# ML estimates

C2/c Lu2SiO5(10-1) on P4/nmm SmSF(001) by ML-r2SCAN+rVV10 (remark: this method failed a lab check) -> work per unit area to separate the interface into two free surfaces 0.95 J m-2
film of BaSnO3 (100) on BaSiN2 (010) by ML-r2SCAN+rVV10 (remark: this method failed a lab check) -> work per unit area to separate the interface into two free surfaces 1.52 J m-2
film of cubic CdS (110) on KBr (100) by ML-r2SCAN+rVV10 (remark: this method failed a lab check) -> work per unit area to separate the interface into two free surfaces 0.28 J m-2
C2/c Nb2O5(001) on Pnma PbCl2(101) by ML-r2SCAN+rVV10 (remark: this method failed a lab check) -> work per unit area to separate the interface into two free surfaces 0.51 J m-2